HfCuIrAl [F-43m] by ML-HSE06 -> predicted VBM–CBM gap 0.0 eV
ZnSnSiO5 [I-4] by ML-HSE06 -> predicted VBM–CBM gap 4.2 eV
SnOF2 [C2/c, monoclinic] by ML-HSE06 -> predicted VBM–CBM gap 3.9 eV
Ca6GeO8 [Cmcm, orthorhombic] by ML-HSE06 -> predicted VBM–CBM gap 4.3 eV